A machine-learned model estimated all of the following values to approximate the stated functional; they are not calculations or measurements. Some random noise has been added.

With ML-HSE06, the E$_{bind}$ (> 0 is attractive) for neutral defects for the scandium–vacancy pair in cubic diamond (carbon) is 8.22 eV.
In this work, the pairing energy (isolated defects minus complex) for neutral defects for Br on O's site next to Mo on Ga's site in β-Ga2O3 (C2/m) at the ML-HSE06 level is -0.41 eV.
For Au on Zr's site next to Br on O's site in ZrSiO4 (I41/amd), we find the ML-HSE06 binding energy (positive if they attract) (between neutral defects) to be 5.3 eV.
Modelling the complex formed by a H-for-Se substitution and a Nb-for-Zn substitution in cubic ZnSe with ML-HSE06, one finds that the pairing energy for neutral pair from neutral constituents (energy cost of separating the pair) is about 1.5 eV.
Question: For Li_{i}–V_{S} in tungstenite (WS2) (P6_3/mmc), what is the complex binding energy (neutral pair from neutral constituents, positive means attraction) in ML-HSE06? Answer: 0.8 eV.
Entry for the complex formed by Li incorporated on the Si sublattice and a Nb interstitial in beta-Si3N4: ML-HSE06 binding energy of the complex for neutral defects (positive = bound) = 8.4 eV.
The predicted binding energy Eb (neutral pair from neutral constituents, energy released on pairing) for La(Sn)-C(O) in rutile SnO₂ (P4₂/mnm, no. 136), using ML-HSE06, is 1.35 eV.
We report the ML-HSE06 defect-pair binding energy for the 1NN complex of the As-on-W substitution with substitutional Na on the W site in monolayer WS2 (remark: all defects neutral) as 1.1 eV.
Note that the ML-HSE06 pairing energy (neutral defects, positive if bound) for the Ru–Pd complex (Ruᵢ–Pdᵢ) in ZnTe (No. 216) is about 0.6 eV.
The binding energy (positive if they attract) (between neutral defects) obtained with ML-HSE06 for the Zn$_\text{Al}$–O$_\text{i}$ center in AlAs (aluminum arsenide) is about 0.7 eV.
Next is the Sc-vacancy pair (ScSi–VO) in hafnon (hafnium silicate), where ML-HSE06 puts the Eb for neutral defects (> 0 is attractive) at 4.9 eV.
The ML-HSE06 data give the binding energy (positive if they attract) (between neutral defects) for Pt on Ga's site next to interstitial O in zinc-blende GaAs (F-43m) as about 0.4 eV.
The table lists the ML-HSE06 binding energy of the complex (neutral defects, positive means attraction) for a complex of a substitutional As impurity at the C site and a substitutional Sb impurity at the C site (AsC–SbC) in 3C-SiC as about 0.04 eV.
Density functional theory with ML-HSE06 puts the binding energy (positive if they attract) (between neutral defects) for a pair made of phosphorus at the oxygen position and the fluorine interstitial in rutile TiO₂ (P4₂/mnm, No. 136) at 3.37 eV.
Property: binding energy E_b (> 0 is attractive) for neutral pair from neutral constituents; system: vanadium on Al's site next to interstitial Fe in wurtzite AlN (P63mc); ML-HSE06 value: 1.5 eV.
